Properties predicted by machine learning for known or invented materials

CuAl$_{2}$(211) [I4/mcm] on top of FeSe$_{2}$(001) [Pnnm] was studied in ML-r2SCAN+rVV10 (remark: this method failed a lab check), where its work of separation equals 1.73 J/m².
Within ML-r2SCAN+rVV10, Gd$_{3}$BiO$_{3}$(100) [C2/m] on top of Ti$_{2}$O$_{3}$(0001) [R$\bar{3}$c], fit 3 (remark: this method failed a lab check) is found to have a work of separation of 1.88 J/m².
Within ML-r2SCAN+rVV10, Sr$_{2}$NBr(10$\bar{1}$1) [R$\bar{3}$m] on top of Si(100) [Fd$\bar{3}$m], fit 2 (remark: this method failed a lab check) is found to have a work of separation of 1.06 J/m².
PbI$_{2}$(0001) [P6$_{3}$mc] [4H polytype] on top of As$_{2}$Te$_{3}$(201) [C2/m] was studied in ML-r2SCAN+rVV10 (remark: this method failed a lab check), where its work of separation equals 0.19 J/m².
CuI(110) [F$\bar{4}$3m] on top of MgO$_{2}$H$_{2}$(0001) [P$\bar{3}$m1], fit 2 was studied in ML-r2SCAN+rVV10 (remark: this method failed a lab check), where its work of separation equals 0.17 J/m².
F-43m ScNiBi(110) on P4mm BaTiO3(100) was studied in ML-r2SCAN+rVV10 (remark: this method failed a lab check), where its work of separation equals 1.54 J/m².
Within ML-r2SCAN+rVV10, P-3m1 PtS2(0001) on P63/mmc Er(0001) (remark: this method failed a lab check) is found to have a work of separation of 2.92 J/m².
NbAs(101) [I4$_{1}$md] on top of Zr$_{5}$Si$_{3}$(0001) [P6$_{3}$/mcm] was studied in ML-r2SCAN+rVV10 (remark: this method failed a lab check), where its work of separation equals 3.51 J/m².
Within ML-r2SCAN+rVV10, TiAlN$_{2}$(001) [P4/mmm] [rock salt (100)] on top of CdSe(10$\bar{1}$0) [P6$_{3}$mc] (remark: this method failed a lab check) is found to have a work of separation of 1.00 J/m².
TaN(10$\bar{1}$1) [P$\bar{6}$m2] on top of MgAl$_{2}$Se$_{4}$(0001) [R$\bar{3}$m] was studied in ML-r2SCAN+rVV10 (remark: this method failed a lab check), where its work of separation equals 1.26 J/m².
Within ML-r2SCAN+rVV10, P63/mmc Ta2AlC(0001) on F-43m ZnTe(110) (remark: this method failed a lab check) is found to have a work of separation of 2.19 J/m².
Ti$_{2}$AlC(0001) [P6$_{3}$/mmc] on top of AuZn(100) [Pm$\bar{3}$m] was studied in ML-r2SCAN+rVV10 (remark: this method failed a lab check), where its work of separation equals 4.15 J/m².
Within ML-r2SCAN+rVV10, Fm-3m CaO(100) on R-3c LaAlO3(0001) (remark: this method failed a lab check) is found to have a work of separation of 0.72 J/m².
Within ML-r2SCAN+rVV10, TiW(111) [Fd$\bar{3}$m] [bcc (111)] on top of In$_{4}$Se$_{3}$(010) [Pnnm] (remark: this method failed a lab check) is found to have a work of separation of 2.71 J/m².
Within ML-r2SCAN+rVV10, CoF$_{2}$(100) [P4$_{2}$/mnm] on top of CaPtO$_{3}$(110) [Cmcm] (remark: this method failed a lab check) is found to have a work of separation of 1.96 J/m².
C(0001) [P6$_{3}$/mmc] on top of ZnCr$_{2}$O$_{4}$(111) [Fd$\bar{3}$m], fit 3 was studied in ML-r2SCAN+rVV10 (remark: this method failed a lab check), where its work of separation equals 0.38 J/m².
Within ML-r2SCAN+rVV10, Li$_{3}$Sb(110) [Fm$\bar{3}$m] on top of SiO$_{2}$(001) [I$\bar{4}$2d] (remark: this method failed a lab check) is found to have a work of separation of 2.08 J/m².
Ge$_{2}$ON$_{2}$(110) [Cmc2$_{1}$] on top of Ag$_{3}$Sn(100) [Pmmn] was studied in ML-r2SCAN+rVV10 (remark: this method failed a lab check), where its work of separation equals 1.42 J/m².
Within ML-r2SCAN+rVV10, Pm-3m BaNbO3(110) on P4132 Nb3Al2C(110) (remark: this method failed a lab check) is found to have a work of separation of 2.03 J/m².
Within ML-r2SCAN+rVV10, Fe$_{3}$Al(110) [Fm$\bar{3}$m] on top of Co$_{2}$Si(001) [Pnma] (remark: this method failed a lab check) is found to have a work of separation of 4.42 J/m².
LaCd(111) [Pm$\bar{3}$m] on top of ZnWO$_{4}$(010) [P2/c] was studied in ML-r2SCAN+rVV10 (remark: this method failed a lab check), where its work of separation equals 1.80 J/m².
Within ML-r2SCAN+rVV10, Li$_{2}$Te(111) [Fm$\bar{3}$m] on top of BaMgF$_{4}$(010) [Cmc2$_{1}$] (remark: this method failed a lab check) is found to have a work of separation of 0.53 J/m².
Within ML-r2SCAN+rVV10, HfO$_{2}$(010) [Pbca] on top of MgPdF$_{6}$(0001) [R$\bar{3}$] (remark: this method failed a lab check) is found to have a work of separation of 1.55 J/m².
Within ML-r2SCAN+rVV10, Be(0001) [P6$_{3}$/mmc] on top of Bi$_{2}$O$_{2}$S(021) [Pnnm] (remark: this method failed a lab check) is found to have a work of separation of 0.93 J/m².
Within ML-r2SCAN+rVV10, CdSnP$_{2}$(100) [I$\bar{4}$2d] on top of Zr$_{3}$Te(110) [I$\bar{4}$] (remark: this method failed a lab check) is found to have a work of separation of 3.33 J/m².
Fm-3m Ca(100) on P63/mmc BN(0001) was studied in ML-r2SCAN+rVV10 (remark: this method failed a lab check), where its work of separation equals 0.21 J/m².
AgInO$_{2}$(11$\bar{2}$0) [R$\bar{3}$m] on top of NbRh$_{3}$(100) [Pm$\bar{3}$m] was studied in ML-r2SCAN+rVV10 (remark: this method failed a lab check), where its work of separation equals 3.01 J/m².
Within ML-r2SCAN+rVV10, P4/mbm V3B2(100) on I-42d CuBSe2(103) (remark: this method failed a lab check) is found to have a work of separation of 3.06 J/m².
WSe$_{2}$(0001) [P6$_{3}$/mmc] on top of Ba$_{2}$ZrS$_{4}$(110) [I4/mmm] was studied in ML-r2SCAN+rVV10 (remark: this method failed a lab check), where its work of separation equals 0.25 J/m².
Within ML-r2SCAN+rVV10, Pm-3m LaB6(111) on P4/mbm KAlF4(102) (remark: this method failed a lab check) is found to have a work of separation of 0.45 J/m².
Within ML-r2SCAN+rVV10, KMgF$_{3}$(100) [Pm$\bar{3}$m] on top of CdZnTe$_{2}$(100) [P$\bar{4}$m2] [zincblende (110)], fit 2 (remark: this method failed a lab check) is found to have a work of separation of 0.23 J/m².
Within ML-r2SCAN+rVV10, CaNb$_{2}$O$_{6}$(110) [Pbcn] on top of GaAs(111)B [F$\bar{4}$3m], fit 2 (remark: this method failed a lab check) is found to have a work of separation of 0.76 J/m².